Estimates, from a fitted model

Columns: ML-estimated hardness [GPa]; ML-estimated Debye characteristic temperature [K]; ML-estimated bulk modulus K [GPa]
Ti₀.₈₁V₀.₁₉C is 32.3, 906, 249
SrPdTeS₆ is 2.21, 230, 36.9
Mo₅GeC₂ is 10.9, 486, 277
CuNdSe3Sn is 1.87, 217, 47.2
Ni₀.₀₁Hf₀.₉₉ZrWC₃ is 22.0, 576, 274
MnFeNiMoIr is 3.35, 390, 201
Ba₃Mg₅Ge₆O₂₀ is 5.8, 406, 78
HoGaGe5Au6 (P6/mmm) is 3.26, 185, 113
Br₂O₅ is 1.58, 222, 17.1
Cr₁.₃₁GeFeCo₀.₆₉ is 6.0, 415, 172
B₂Sc₀.₄₇Ti₀.₅₃ is 22.8, 1105, 220
Nb₁.₅₈Cr₁.₄₂ is 5.9, 400, 200
HfTaF is 7.0, 308, 163
K₂Se₀.₀₅Te₀.₉₅ is 0.330, 162, 15.2
SiSb₂O₇ is 9.6, 497, 118
Si₃As₄ is 6.0, 322, 52
Ga₀.₆₁Ni₀.₄₆Co₀.₉₀₂₁Ru₀.₀₂₇₉ is 4.42, 366, 181
Cs₃FeF₆ is 1.64, 205, 29.9
MgSb (No. 194) is 1.74, 247, 40.8
CI₀.₈₄Cl₀.₁₆ is 1.53, 151, 13.2
YHfTaSi₅VNb is 9.8, 450, 150
CaFe2Ge2 is 4.66, 338, 84
Pd₂.₄PbAu₀.₆ is 2.32, 210, 136
F₁₃Na₅Ti₂ is 1.89, 375, 34.8